Estimated by a model fitted to DFT

| Formula | Symmetry | Case | Method | Migration barrier [eV] |
|---|---|---|---|---|
| ZnTe | F-43m | Co migration by the interstitial mechanism, zinc-blende, charge +3 | ML-r2SCAN | 0.82 |
| ZnS | F-43m | Mo migration by the interstitial mechanism, zinc-blende, charge +4 | surrogate r2SCAN | 1.51 |
| zirconia (ZrO2) | P21/c | interstitial As diffusion, monoclinic, charge state +3 | ML-predicted r2SCAN | 3.07 |
| gallium phosphide (GaP) | F-43m | interstitial Ru diffusion, zinc-blende, charge state +2 | ML-r2SCAN | 1.38 |